Machine-learning estimates, not calculations

formula & functional & remark & work of separation [J/m²] \\
\hline
cubic SrF$_2$(111)/tetragonal SrWO$_4$(101) & estimated r²SCAN+rVV10 & - & 0.51 \\
tetragonal Bi$_2$OS$_2$(001)/tetragonal AgIn$_5$Se$_8$(001) & estimated r²SCAN+rVV10 & - & 0.38 \\
Pnma MgB4(001) on Pnma GdAlO3(110) & estimated r²SCAN+rVV10 & - & 2.16 \\
Al(111) on NbC(110) (rock salt structure) & estimated r²SCAN+rVV10 & this method has passed no lab check, and failed one on pairs that react & 3.39 \\
hexagonal LiPd(0001)/cubic PtSn$_2$(110) & estimated r²SCAN+rVV10 & - & 2.14 \\
tetragonal TaTe$_4$(100)/P-AuBr(001) & estimated r²SCAN+rVV10 & this method failed a lab check: work of separation & 0.21 \\
cubic Ca(111)/hexagonal Nb$_3$Se$_4$(10-10) & estimated r²SCAN+rVV10 & - & 1.55 \\
I-43d Y2C3(110) on I41md TaP(001) & estimated r²SCAN+rVV10 & - & 2.96 \\
P-3m1 TiTe2(0001) on P63/mmc Ti2AlN(0001) & estimated r²SCAN+rVV10 & - & 2.19 \\
P63/mmc Ru(0001) on Fd-3m Ge(100) & estimated r²SCAN+rVV10 & this method failed a lab check: work of separation & 3 \\
perovskite Ti$_3$AlC(100)/monoclinic Ni$_3$Sn$_4$(100) & estimated r²SCAN+rVV10 & - & 3.11 \\
fcc Pt(100)/hexagonal WN(0001) & estimated r²SCAN+rVV10 & - & 6.28 \\
1T'-MoTe$_2$(001)/fcc Al(111) & estimated r²SCAN+rVV10 & - & 0.54 \\
Cmcm CrB(021) on Fm-3m Al(100) & estimated r²SCAN+rVV10 & - & 4.55 \\
Pm-3m LaPd3(111) on Fd-3m YRh2(111) & estimated r²SCAN+rVV10 & - & 2.78 \\
Pm-3m PrMg(110) on P-3m1 Ag2F(10-10) & estimated r²SCAN+rVV10 & - & 3.14 \\
orthorhombic Sr$_2$PdO$_3$(001)/orthorhombic CaSO$_4$(100) & estimated r²SCAN+rVV10 & - & 0.52 \\
cubic Ge(110)/tetragonal LaOCl(001) & estimated r²SCAN+rVV10 & - & 0.19 \\
cubic ScPd$_3$(111)/cubic PtAl(110) & estimated r²SCAN+rVV10 & - & 3.3 \\
cubic LaSb(100)/α-V$_3$S(110) & estimated r²SCAN+rVV10 & - & 1.7 \\
δ-NbN(100)/CrB-type NiB(110) & estimated r²SCAN+rVV10 & - & 2.19 \\
orthorhombic CoB(001)/hexagonal Sc$_5$Si$_3$(0001) & estimated r²SCAN+rVV10 & - & 3.7 \\
fcc Pd(111)/α-GaGeTe(0001) & estimated r²SCAN+rVV10 & this method failed a lab check: work of separation & 1.26 \\
fcc Pd(111)/tetragonal RuIn$_3$(001) & estimated r²SCAN+rVV10 & this method failed a lab check: work of separation & 2.89 \\
hexagonal TaB$_2$(10-12)/cubic TiC(100) & estimated r²SCAN+rVV10 & - & 3.86 \\
F-43m GaAs(100) on Pnma LaCrO3(001) & estimated r²SCAN+rVV10 & - & 1.1 \\
hexagonal Ho(10-11)/trigonal CaMg$_2$Bi$_2$(0001) & estimated r²SCAN+rVV10 & this method failed a lab check: work of separation & 1.51 \\
hexagonal Nb$_2$GaC(0001)/orthorhombic InS(010) & estimated r²SCAN+rVV10 & this method failed a lab check: work of separation & 3.76 \\
R-3 Mo3Te4(10-11) on R-3m HgIn(01-12) & estimated r²SCAN+rVV10 & - & 0.88 \\
rhombohedral TlSbTe$_2$(01-12)/tetragonal BaO$_2$(001) & estimated r²SCAN+rVV10 & - & 0.27 \\
orthorhombic LaRh(010)/trigonal CaMg$_2$Sb$_2$(0001) & estimated r²SCAN+rVV10 & this method failed a lab check: work of separation & 1.19 \\
P6/mmm YSi2(11-20) on Im-3m W(110) & estimated r²SCAN+rVV10 & - & 3.44 \\